compound, space group, system, functional, remark, ionization energy [eV]
NdRhO3 (neodymium rhodium oxide), Pnma, (1 0 0) surface plane, ML-r2SCAN meta-GGA, 4f levels left out, 4.71
NaCaMgGaSiN4, P42, (110) surface, ML-r²SCAN+rVV10, -, 3.13
SrMnWO6, Pna21, (120) surface, ML-r2SCAN meta-GGA, -, 6.02
YNbO4 (yttrium niobium oxide), P-42_1m, (1 1 0) surface plane, ML-r²SCAN+rVV10, -, 7.11
NiP2O6, C2/c, (110) surface, ML-r²SCAN+U, -, 7.81
MgPNS2(10-12) slab, P-3, -, ML-r2SCAN meta-GGA, -, 6.24
Ca10As2Po7(1 0 -1) slab, P2_1/c, -, ML-r2SCAN meta-GGA, -, 4.20
Li4TeO5(0 1 0) slab, P-1, -, ML-r2SCAN meta-GGA, -, 6.26
LuZnBePO4F4(2 0 -1) slab, Cm, -, ML-r2SCAN meta-GGA, -, 7.94
Ca2Pd7O16 (calcium palladium oxide), P-31c, (2-1-12) surface plane, ML-r2SCAN meta-GGA, -, 5.81
Ag3VS4, Pmn21, (110) surface, ML-r²SCAN+D4, -, 5.83
Cs2Mg2S3 (cesium magnesium sulfide), C2/m, (1 0 1) surface plane, ML-r²SCAN+rVV10, -, 3.81
HgCd2S3 (mercury cadmium sulfide), I-4m2, (1 1 6) surface plane, ML-r²SCAN+rVV10, -, 6.10
Cs2SCl4, I4/mmm, (100) surface, ML-r²SCAN+rVV10, -, 5.37
KSbTeO6(1 0 1) slab, Imma, -, ML-r2SCAN meta-GGA, -, 4.87
TlNbO8P2(1 0 0) slab, P2_1/c, -, ML-r2SCAN meta-GGA, -, 7.16
GdP5 (gadolinium phosphide), P2_1/m, (0 1 0) surface plane, ML-r2SCAN meta-GGA, -, 4.74
ordered Si0.5Ge0.5(10-10) slab, P6_3mc, -, ML-r²SCAN+rVV10, -, 4.84
Na2CdGeO4, I-4, (101) surface, ML-r2SCAN meta-GGA, -, 5.20
RbMgGa2Te3, C2/m, (31-1) surface, ML-r²SCAN+rVV10, -, 4.52
KBi2O4 (potassium bismuth oxide), P-1, (1 0 -1) surface plane, ML-r²SCAN+rVV10, -, 4.18
perovskite ScNdO3(0 1 0) slab, -, -, ML-r2SCAN meta-GGA, 4f levels left out, 4.92
KNa2BiI6 (potassium sodium bismuth iodide), C2, (2 0 -1) surface plane, ML-r²SCAN+rVV10, -, 6.38
TiGeTe4(0 1 0) slab, Cmc2_1, -, ML-r²SCAN+rVV10, -, 4.71
K4Ag3Hg4O8 (potassium silver mercury oxide), P-4, (0 0 1) surface plane, ML-r²SCAN+U, -, 3.63
CuHfO3 (copper hafnium oxide), P-1, (0 1 2) surface plane, ML-r2SCAN meta-GGA, -, 6.01
KIrO2 (potassium iridium oxide), P-3m1, (10-11) surface plane, ML-r2SCAN meta-GGA, -, 2.59
GaAsO4(0 1 0) slab, Pna2_1, -, ML-r2SCAN meta-GGA, -, 8.63
As3PPb2O14(1 1 -1) slab, P2_1/c, -, ML-r2SCAN meta-GGA, -, 8.01
Ag2HfTe3, Cc, (010) surface, ML-r²SCAN+rVV10, -, 5.35
LaO3 (lanthanum oxide), P-42_1m, (1 0 1) surface plane, ML-r²SCAN+rVV10, -, 4.83
ordered Cs0.25Li0.75I(1 5 0) slab, Cmcm, -, ML-r2SCAN meta-GGA, -, 6.04